GeAsSe(001)/Cu(110) interface, lattice match 2; ML-r2SCAN+rVV10 (remark: this method failed a lab check); work of separation 1.27 J/m²
Na$_3$AgO$_2$(011)/KBr(110) interface; ML-r2SCAN+rVV10 (remark: this method failed a lab check); work of separation 0.56 J/m²
Pm-3m SrTl(111) on Pnma Cr3C(010); ML-r2SCAN+rVV10 (remark: this method failed a lab check); work of separation 2.67 J/m²
BaAg$_5$(11$\bar{2}$1)/Ho$_2$O$_2$Se(0001) interface, lattice match 2; ML-r2SCAN+rVV10 (remark: this method failed a lab check); work of separation 0.69 J/m²
HfC(100)/rhombohedral Al$_2$O$_3$(0001) interface; ML-r2SCAN+rVV10 (remark: this method failed a lab check); work of separation 1.38 J/m²
P4mm BaTiO3(110) on Fm-3m Rh(111), fit 2; ML-r2SCAN+rVV10 (remark: this method failed a lab check); work of separation 1.58 J/m²
LaNi$_2$(111)/CsHgF$_3$(100) interface; ML-r2SCAN+rVV10 (remark: this method failed a lab check); work of separation 4.23 J/m²
Pd(100)/TaRu(110) interface; ML-r2SCAN+rVV10 (remark: this method failed a lab check); work of separation 5.21 J/m²